Formula & Theory & E$_{c}$ − E$_{F}$ at the interface [eV] \\
\hline
Al(001)/Ca-terminated CaSnO$_{3}$(010) & ML-r2SCAN+rVV10 with HSE06 band edges & -0.08 \\
Rh(111)/Li$_{2}$O(111) & ML-r2SCAN+rVV10 with HSE06 band edges & 5.14 \\
Pd(111)/ZrSiO$_{4}$(101) & ML-r2SCAN+rVV10 with HSE06 band edges & 3.82 \\
Sr(111)/SnO$_{2}$(101) & ML-r2SCAN+rVV10 with HSE06 band edges & -0.53 \\
Na(110)/NaTaO$_{3}$(001) & ML-r2SCAN+rVV10 with HSE06 band edges & -0.21 \\
Ir(001)/Al$_{2}$SiO$_{5}$(101) & ML-r2SCAN+rVV10 with HSE06 band edges & 3.41 \\
Zr(0001)/diamond-structured C(110) & ML-r2SCAN+rVV10 with HSE06 band edges & 4.17 \\
Cu(111)/Y$_{2}$SiO$_{5}$($\bar{1}$11) & ML-r2SCAN+rVV10 with HSE06 band edges & 3.05 \\
NiAl(110) on BeO(11−20) (wurtzite structure) & ML-r2SCAN+rVV10 with HSE06 band edges & 4.97 \\
Bi(0001)/tetragonal zirconia-structured ZrO$_{2}$(101) & ML-r2SCAN+rVV10 with HSE06 band edges & 1.68 \\
Zn(0001)/YVO$_{4}$(100) & ML-r2SCAN+rVV10 with HSE06 band edges & 0.29 \\
Sb(0001)/NaCl(110) & ML-r2SCAN+rVV10 with HSE06 band edges & 3.39 \\
Sb(0001) on GaPO4(01−12) (berlinite structure) & ML-r2SCAN+rVV10 with HSE06 band edges & 2.20 \\
NiAl(110) on Sr-ended SrHfO3(101) (orthorhombic perovskite structure) & ML-r2SCAN+rVV10 with HSE06 band edges & 1.92 \\
Pd(001)/ZrO2-terminated BaZrO$_{3}$(001) & ML-r2SCAN+rVV10 with HSE06 band edges & 2.29 \\
Au(001)/Sr-terminated SrHfO$_{3}$(010) & ML-r2SCAN+rVV10 with HSE06 band edges & 3.40 \\
Au(001)/Al$_{2}$SiO$_{5}$(001) & ML-r2SCAN+rVV10 with HSE06 band edges & 4.11 \\
Ni(001)/Ca-terminated CaZrO$_{3}$(010) & ML-r2SCAN+rVV10 with HSE06 band edges & 2.06 \\
CuZn(110)/rutile-structured TiO$_{2}$(100) & ML-r2SCAN+rVV10 with HSE06 band edges & 0.29 \\
Cu(111)/Si$_{2}$N$_{2}$O(010) & ML-r2SCAN+rVV10 with HSE06 band edges & 4.25 \\
Fe(110)/zinc blende-structured SiC(110) & ML-r2SCAN+rVV10 with HSE06 band edges & 0.49 \\
Ru(0001)/LiYF$_{4}$(112) & ML-r2SCAN+rVV10 with HSE06 band edges & 4.23 \\
Sn(100)/NaTaO$_{3}$(001) & ML-r2SCAN+rVV10 with HSE06 band edges & 0.07 \\
Ba(110) on CaF2(110) (fluorite structure) & ML-r2SCAN+rVV10 with HSE06 band edges & 1.69 \\
Ir(111)/BaF$_{2}$(110) & ML-r2SCAN+rVV10 with HSE06 band edges & 4.55 \\
Rh(001)/ZnTiO$_{3}$(0001) & ML-r2SCAN+rVV10 with HSE06 band edges & 2.08 \\
Ba(110)/BeO(10$\bar{1}$0) & ML-r2SCAN+rVV10 with HSE06 band edges & 3.63 \\
Cr(110)/CaO(110) & ML-r2SCAN+rVV10 with HSE06 band edges & 1.52 \\
Ir(111)/corundum-structured In$_{2}$O$_{3}$(0001) & ML-r2SCAN+rVV10 with HSE06 band edges & 0.42 \\
TiN(001)/PbWO$_{4}$(001) & ML-r2SCAN+rVV10 with HSE06 band edges & 0.64 \\
Cu(111)/MgF$_{2}$(101) & ML-r2SCAN+rVV10 with HSE06 band edges & 3.37 \\
Ir(001)/LaGaO$_{3}$(120) & ML-r2SCAN+rVV10 with HSE06 band edges & 2.82 \\